Task: estimate the ML-r2SCAN+U result for TiGdO3I in C2/m.
Answer: predicted E_gap 2.31 eV

Q: What does ML-r2SCAN+rVV10 give for Mn4Pt2AlSi in P-6m2?
A: The predicted E_gap is 0.00 eV.

Task: estimate the ML-DFT (r2SCAN) result for Mo2VTiB4 in Amm2.
Answer: predicted E_gap 0.00 eV

Q: What does ML-DFT (r2SCAN) give for Pt6Ag13Zn2Hf3Sr12 in P3m1?
A: The predicted E_gap is 0.00 eV.